Estimates, from a fitted model

# ML-estimated Poisson's ratio
Dy₂Al₂ZnO₇: 0.28
Hf₄TiCO₄: 0.27
CrCoPt: 0.27
Mn₅Si: 0.24
ZrHfCN: 0.20
Pr7BN2O17: 0.32
Ba₀.₉₅Sr₀.₀₅O: 0.29
Sr3Mg3AlPd5: 0.30
Ba2Se3: 0.30
Ta₀.₆₂Zr₀.₃₈C: 0.21
MgZr₂: 0.28
Rh2CO: 0.37
Zr2Nb3Cl2N3: 0.26
Eu0.04Gd1.96O3: 0.31
Ca₆Fe₅Ge₂C₆O₁₄: 0.32
MgMnFe₂Sb₂: 0.26